Machine-learning estimates, not calculations

silicon, Li interstitial and the Li_i defect side by side
functional: ML-HSE06
charge-conserving binding energy for Li_i(+1) + Li_i(+1) + 2 e⁻ → Li_i–Li_i(0): -0.03 eV